These calculated values have been blurred a little, so none is exact

When Al on Hf's site next to F on O's site in HfO2 (Pca21) is calculated with approximate HSE06, the energy released by the reaction Al_Hf(-1) + F_O(-1) → Al_Hf–F_O(-2) is 0.74 eV.